Estimated by a model fitted to DFT

- monoclinic HfO2, Se on O's site next to Ti on Hf's site: ML-estimated HSE06 binding energy with pair and constituents neutral 0.75 eV
- SiC (P63mc), Mn migration by the vacancy mechanism, 4H, on C's site, paired with a vacancy of C, charge -1: ML-r2SCAN migration energy 4.4 eV